Compound, Space group, Case, Method, Remark, Result
amorphous Ge51Sb17Si4Te28, -, -, ML-r2SCAN+D3, a learned potential made the glass, formation energy E_f 0.0 eV atom⁻¹
ZnIrGe2(1 1 1) surface, Cmcm, -, ML-r2SCAN, -, work function Φ 4.5 eV
"barium titanate/Ca0.5Ba0.5TiO3, coherently strained to (001)-oriented Sr0.5Pb0.5Sn0.75Ti0.25O3", -, -, an ML model of a dielectric-dependent hybrid + SOC, this method failed a lab check, barrier height for electrons going from BaTiO3 to Ba0.5Ca0.5TiO3 0.1 eV
SrCaSn2O6, R3, -, ML-r2SCAN, -, estimated Eg 3.2 eV
TiP2O7, Cm, H at an interstitial site, "an ML model of the study of a defect (r2SCAN, against HSE06's band edges)", further charges may be stable, "E_form (mid-gap Fermi level, growth conditions favoring the defect) -0.3 eV"
Ta3H3S2O4, P-62c, -, ML-r2SCAN+rVV10, -, rigidity modulus 59 GPa
MgGeN2, I-42d, Zr on the Mg site, ML-DD-RSH-CAM, further charges may be stable, (0/−1) CTL above the VBM 4.7 eV
Sc2Ga8Fe5Si2Ni2, R3m, -, ML-r2SCAN, -, E_form -0.3 eV atom⁻¹
"gallium phosphide/InP0.0625As0.9375, coherently strained to (001)-oriented GaSb", -, -, ML-HSE06 + SOC, this method failed a lab check, barrier height for holes going from GaP to InAs0.9375P0.0625 0.2 eV
Mo3CrC4, P-6m2, "neutral vacancy on the C sublattice, C-rich limit", ML-r2SCAN, -, formation enthalpy 1.5 eV
K5CaTi2Fe2O10, Pmma, -, ML-r2SCAN+U, -, bulk modulus 87 GPa
Ni2B7, Pbam, "B vacancy diffusion, path: the easiest", ML-r2SCAN on a learned potential's paths, -, migration energy 0.8 eV
SrBaAuSb, P4/nmm, (100) surface, ML-r2SCAN, -, E_surf 0.5 J/m2
Al2Cd6Sn3, P-62m, -, ML-r2SCAN+rVV10, -, E_form 0.1 eV atom⁻¹
"InSb0.3125P0.6875/AlSb0.6875As0.3125, coherently strained to (001)-oriented InP", -, -, ML-HSE06 + SOC, this method failed a lab check, barrier height for holes going from InP0.6875Sb0.3125 to AlAs0.3125Sb0.6875 0.1 eV
Cu2MoO4, P-1, Cu interstitial, ML-DD-RSH-CAM, further charges may be stable, (+1/0) CTL above the VBM 2.1 eV